Within ML-r2SCAN meta-GGA, a neutral Mg-site vacancy in YMg3 (Fm-3m) (Mg-rich chemical potentials) is found to have an E_f (unrelaxed) of 1.2 eV.

Within ML-r2SCAN meta-GGA, a neutral N-site vacancy in Fe2AlN (P63/mmc) (N-rich chemical potentials) is found to have an E_f (unrelaxed) of 1.4 eV.

Within ML-r2SCAN meta-GGA, a neutral La vacancy in LaSi (Cmcm) (La-rich) is found to have an E_f (unrelaxed) of 3.0 eV.

A neutral Bi-site vacancy in Bi2Mo3O8 (P63mc) (Bi-rich chemical potentials) was studied in ML-r²SCAN+U, where its E_f (unrelaxed) equals 3.6 eV.

Within ML-r2SCAN meta-GGA, a neutral F-site vacancy in InF3 (indium fluoride) (R-3c) (F-rich chemical potentials) is found to have an E_f (unrelaxed) of 5.2 eV.

Within ML-r2SCAN meta-GGA, a neutral O-site vacancy in Y6TeO12 (R-3) (O-rich chemical potentials) is found to have an E_f (unrelaxed) of 4.8 eV.

Within ML-r²SCAN+rVV10, a neutral S-site vacancy in KCeGeS4 (P21) (S-rich chemical potentials) is found to have an E_f (unrelaxed) of 2.5 eV.

A neutral Mg vacancy in Mg5InSn6 (Immm) (Mg-rich) was studied in ML-r2SCAN meta-GGA, where its E_f (unrelaxed) equals 0.7 eV.

A neutral La-site vacancy in LaMg2 (P6/mmm) (La-rich chemical potentials) was studied in ML-r2SCAN meta-GGA, where its E_f (unrelaxed) equals 2.0 eV.

Within ML-r2SCAN meta-GGA, a neutral O vacancy in KBaP3O9 (Cc) (O-rich) is found to have an E_f (unrelaxed) of 4.9 eV.

Within ML-r2SCAN meta-GGA, a neutral Ge-site vacancy in HfPtGe (Pnma) (Ge-rich chemical potentials) is found to have an E_f (unrelaxed) of 2.7 eV.

Within ML-r2SCAN meta-GGA, a neutral As-site vacancy in MgTlAs (P21/m) (As-rich chemical potentials) is found to have an E_f (unrelaxed) of 2.7 eV.

A neutral vanadium-site vacancy in Pd2VAl (Fm-3m) (V-rich chemical potentials) was studied in ML-r2SCAN meta-GGA, where its E_f (unrelaxed) equals 1.6 eV.

Within ML-r2SCAN meta-GGA, a neutral F-site vacancy in CsTlCdF4 (P-1) (F-rich chemical potentials) is found to have an E_f (unrelaxed) of 5.0 eV.

A neutral Pd-site vacancy in BaPd2Ge2 (I4/mmm) (Pd-rich chemical potentials) was studied in ML-r2SCAN meta-GGA, where its E_f (unrelaxed) equals 1.6 eV.

A neutral Ge-site vacancy in GeGaTe2 (R3m) (Ge-rich chemical potentials) was studied in ML-r²SCAN+rVV10, where its E_f (unrelaxed) equals 0.50 eV.

Within ML-r²SCAN+rVV10, a neutral O-site vacancy in H7SeCl7O23 (I4mm) (O-rich chemical potentials) is found to have an E_f (unrelaxed) of 1.4 eV.

A neutral S-site vacancy in ZnAl4As4S (R3m) (S-rich chemical potentials) was studied in ML-r2SCAN meta-GGA, where its E_f (unrelaxed) equals 4.6 eV.

A neutral Th-site vacancy in Th3IrH4O4 (I-4m2) (Th-rich chemical potentials) was studied in ML-r2SCAN meta-GGA, where its E_f (unrelaxed) equals 7 eV.

Within ML-r²SCAN+rVV10, a neutral Sb vacancy in Bi3SbTe6 (R-3m) (Sb-rich) is found to have an E_f (unrelaxed) of 2.1 eV.

Within ML-r²SCAN+rVV10, a neutral P-site vacancy in Ga4SbP3 (P-43m) (P-rich chemical potentials) is found to have an E_f (unrelaxed) of 3.9 eV.

A neutral Sc vacancy in La2Sc4S5Br2NCl3 (P1) (Sc-rich) was studied in ML-r2SCAN meta-GGA, where its E_f (unrelaxed) equals 10 eV.

Within ML-r2SCAN meta-GGA, a neutral Rh vacancy in VRhAl (Pnma) (Rh-rich) is found to have an E_f (unrelaxed) of 3.2 eV.

A neutral Y-site vacancy in YTi2AgSb4 (P4/nmm) (Y-rich chemical potentials) was studied in ML-r2SCAN meta-GGA, where its E_f (unrelaxed) equals 3.8 eV.